* Ca2TiSi2O8 [C2/m, monoclinic], 300 K: ML-r2SCAN lattice thermal conductivity κ_pure of isotopically pure material 3.23 W m-1 K-1
* Ba3Ga3TaSi2O14 [P321, trigonal], 300 K: ML-r2SCAN lattice thermal conductivity κ_pure of isotopically pure material 2.96 W m-1 K-1
* LaAsN2 [C2/c, monoclinic]: ML-r2SCAN average lattice thermal conductivity κ_L at 300 K without isotope scattering (Boltzmann transport equation, r2SCAN) 3.3 W m-1 K-1
* MoI3 [P6_3/mcm, hexagonal], 300 K: ML-r²SCAN+U+rVV10 lattice thermal conductivity κ_pure of isotopically pure material 2.38 W m-1 K-1
* Eu3Gd(PO4)4 [Cm]: ML-r2SCAN average lattice thermal conductivity κ_L at 300 K without isotope scattering (Boltzmann transport equation, r2SCAN) 2.54 W m-1 K-1
* BaCaS2 [P4/nmm, tetragonal], temperature: 300: ML-r²SCAN+rVV10 average lattice thermal conductivity κ_L at 300 K without isotope scattering (Boltzmann transport equation, r2SCAN) 4.9 W m-1 K-1
* YSc3Te6 [Fdd2, orthorhombic], 300 K: ML-r²SCAN+rVV10 lattice thermal conductivity κ_pure of isotopically pure material 2.03 W m-1 K-1
* Cd2Mn3O8 [C2/m, monoclinic], 300 K: ML-r²SCAN+U lattice thermal conductivity κ_pure of isotopically pure material 11.6 W m-1 K-1
* huntite-type GdAl3(BO3)4, 300 K: ML-r2SCAN lattice thermal conductivity κ_pure of isotopically pure material 9.3 W m-1 K-1
* Sm4In2B6S3N10 [Pmn21], at 300 K: ML-r2SCAN lattice thermal conductivity κ_pure of isotopically pure material 3.13 W m-1 K-1
* Cs5SnSb3 [P21/c]: ML-r2SCAN average lattice thermal conductivity κ_L at 300 K without isotope scattering (Boltzmann transport equation, r2SCAN) 0.240 W m-1 K-1
* Na4CeO4 [C2/m, monoclinic], temperature: 300: ML-r2SCAN average lattice thermal conductivity κ_L at 300 K without isotope scattering (Boltzmann transport equation, r2SCAN) 5.0 W m-1 K-1